{"formula": "hexagonal H3 Mg2 O6 V1", "sg": "P-62m", "xc": "ML-r²SCAN", "largest longitudinal e [C/m²]": 0.4}
{"formula": "tetragonal Ag1 O4 Si2", "sg": "I-42d", "xc": "ML-r2SCAN and HSE06", "largest longitudinal e [C/m²]": 0.1}